Estimates, from a fitted model

# ML-estimated band gap E_g [eV]
Ga4Ge3O12 | 5.04
NbSr$_2$AsO$_6$ | 3.19
BaLi₂GeTe₄ (I4̄2m) | 1.19
La$_3$NaS$_5$ | 2.77
GdIn$_3$O$_6$ | 3.29
Pr3W0.99Mo0.01S6Cl3 | 2.02
CuZrS$_2$ | 1.35
TaCu$_{2.2}$Ag$_{0.8}$S$_4$ | 2.72
Rb$_{1.54}$Ti$_{7.05}$Cu$_{0.95}$O$_{16}$ | 2.29
Nd2NiS4 | 1.34
CuSe$_6$O$_{13}$ | 2.76
AgYSe$_2$ (R-3m, No. 166) | 1.87
Na$_{1.7}$Ag$_{0.3}$CaGeO$_4$ | 3.79
SnSc$_2$Y$_6$S$_{10}$ | 1.18
Ti$_3$PtBa$_4$O$_{12}$ | 2.53
YSeI | 3.00